README: all listed values are machine-learned estimates of what the stated method would give and should not be cited as calculations or measurements. Some random noise has been added.

The association energy (positive = bound) for neutral pair from neutral constituents that ML-predicted HSE assigns to the complex formed by a magnesium-on-indium substitution and interstitial nickel in ZB indium phosphide is about 1.1 eV.
Using ML-predicted HSE, we find that the binding energy (positive if they attract) (between neutral defects) for substitutional Sc on the Sr site adjacent to a Mo interstitial defect in tetragonal strontium titanate is 2.6 eV.
System: C_i-Cl_O in MgO; functional: ML-predicted HSE; E_bind (> 0 is attractive) for neutral pair from neutral constituents: about 3.7 eV.
According to ML-predicted HSE, the binding energy (energy released when two neutral defects form a neutral pair) for lanthanum substituting for Te as a nearest neighbour of the P_Mo substitutional defect in ML MoTe2 equals 2.1 eV.
According to ML-predicted HSE, the E_bind (neutral pair from neutral constituents, positive if bound) for the Sc_i-Cl_P complex in indium phosphide (InP) equals about 0.4 eV.
Q: What is the ML-predicted HSE complex binding energy for neutral pair from neutral constituents (positive means attraction) for a defect pair of a substitutional Hf dopant and a substitutional Zr dopant in cubic diamond (C)? A: 1.0 eV.
